Q: What does ML-r²SCAN+rVV10 with HSE06 band edges give for Cu3Au(111) on BAs(110) (zinc blende structure)?
A: The electron barrier is 1.5 eV.